Machine-learning estimates for materials that may not exist:

Within ML-r²SCAN, cubic intermetallic Sr3Pt4Li4 (#218) is found to have an interband imaginary permittivity ε″ at 0.75 eV of 32.7. Within ML-r²SCAN, monoclinic yttrium palladium germanide Y3PdGe3 (#12) is found to have an interband imaginary permittivity ε″ at 0.75 eV of 33.6. Within ML-r2SCAN+rVV10, orthorhombic RbNd6Sm4Te9S2 (#51) is found to have an interband imaginary permittivity ε″ at 0.75 eV of 17.8. Si5Sr (P-1) was studied in ML-r²SCAN, where its interband imaginary permittivity ε″ at 0.75 eV equals 2.56. Within ML-r2SCAN+rVV10, orthorhombic nickel titanium telluride NiTiTe2 (#64) is found to have an interband imaginary permittivity ε″ at 0.75 eV of 18.2. hexagonal LaZrScP2Ru (#194) was studied in ML-r²SCAN, where its interband imaginary permittivity ε″ at 0.75 eV equals 31.8. tetragonal cadmium gallium tin telluride CdGa2Sn4Te6 (#87) was studied in ML-r2SCAN+rVV10, where its interband imaginary permittivity ε″ at 0.75 eV equals 25.3. Within ML-r²SCAN, hexagonal intermetallic YCu3Zn2 (#191) is found to have an interband imaginary permittivity ε″ at 0.75 eV of 53. tetragonal intermetallic Mg5AuRu (#123) was studied in ML-r²SCAN, where its interband imaginary permittivity ε″ at 0.75 eV equals 42.0. Within ML-r²SCAN, cubic rhodium diantimonide (#205) is found to have an interband imaginary permittivity ε″ at 0.75 eV of 11.6. Within ML-r²SCAN, monoclinic intermetallic RhPd2Ag2 (#12) is found to have an interband imaginary permittivity ε″ at 0.75 eV of 66. Within ML-r²SCAN, cubic intermetallic Ca19Ag8Co7 (#225) is found to have an interband imaginary permittivity ε″ at 0.75 eV of 47.8. Within ML-r²SCAN, monoclinic TiFe3Si5Ir3 (#6) is found to have an interband imaginary permittivity ε″ at 0.75 eV of 29.3. monoclinic intermetallic FePd5Pt4 (#6) was studied in ML-r²SCAN, where its interband imaginary permittivity ε″ at 0.75 eV equals 81. orthorhombic intermetallic MoRuRhPt (#47) was studied in ML-r²SCAN, where its interband imaginary permittivity ε″ at 0.75 eV equals 78. Within ML-r²SCAN, LaFeNiAl (F-43m) is found to have an interband imaginary permittivity ε″ at 0.75 eV of 49.6.